* trigonal Al2V3In (P-3m1): ML-DFT (r2SCAN) K 103 GPa
* hexagonal Sr2GaY6 (P-62m): ML-DFT (r2SCAN) K 32 GPa